Estimates, from a fitted model

Columns: ML-estimated formation enthalpy [eV/atom]; ML-estimated hardness [gigapascals]; ML-estimated Debye temperature [kelvin]; ML-estimated average atomic volume [Å³]; ML-estimated incompressibility [GPa]
Ga1 Si2 V1: -0.27 7.6 530 14.59 133
Bi3Gd5: -0.9 2.0 180 29.9 57
F1 O1 Tb1: -4.2 6.1 410 13.45 140
Al3Sb2: -0.13 2.6 270 24.6 56
LiBrO2F2: -1.1 1.3 260 13.96 19.7
Cl4 Sr1 Zn1: -2.1 0.72 220 26.2 30.5
Li2Mo6Se6: -0.70 2.5 220 20.2 39.9
RuTe<sub>1.576</sub>S<sub>0.394</sub>: -0.45 7.7 350 20.4 129